# Values estimated by a neural network

P21/m Pt6Si5(001) on P-3m1 SiTe2(0001) by ML-r2SCAN+rVV10 (remark: this method failed a lab check) → work of separation 1.29 J/m²
ZnAl$_2$O$_4$(110)/InGaP$_2$(100) [zincblende (110)] by ML-r2SCAN+rVV10 (remark: this method failed a lab check) → work of separation 1.21 J/m²
P63/mmc Ti(0001) on Fm-3m CsH(110), fit 2 by ML-r2SCAN+rVV10 (remark: this method failed a lab check) → work of separation 1.31 J/m²
Sb$_2$Te(0001)/AlGaN$_2$(010) [wurtzite (10-10)], coincidence cell 2 by ML-r2SCAN+rVV10 (remark: this method failed a lab check) → work of separation 0.66 J/m²
P-3m1 MgBr2(0001) on F-43m BAs(111)B by ML-r2SCAN+rVV10 (remark: this method failed a lab check) → work of separation 0.21 J/m²
InSb(110)/Mo$_2$C(111) by ML-r2SCAN+rVV10 (remark: this method failed a lab check) → work of separation 2.35 J/m²
I-42d ZnSnP2(110) on Pn-3m Cu2O(110) by ML-r2SCAN+rVV10 (remark: this method failed a lab check) → work of separation 1.40 J/m²
Imm2 Cu2SnTe3(010) on Pnma GeSe(001) by ML-r2SCAN+rVV10 (remark: this method failed a lab check) → work of separation 0.28 J/m²
Pnma PdSi(011) on Fm-3m VN(100) by ML-r2SCAN+rVV10 (remark: this method failed a lab check) → work of separation 1.62 J/m²
AuZn(100)/Hf$_2$S(0001) by ML-r2SCAN+rVV10 (remark: this method failed a lab check) → work of separation 3.89 J/m²
ScRh$_3$(100)/BaF$_2$(111) by ML-r2SCAN+rVV10 (remark: this method failed a lab check) → work of separation 0.84 J/m²
YPtSb(110)/Ge$_2$ON$_2$(010) by ML-r2SCAN+rVV10 (remark: this method failed a lab check) → work of separation 2.19 J/m²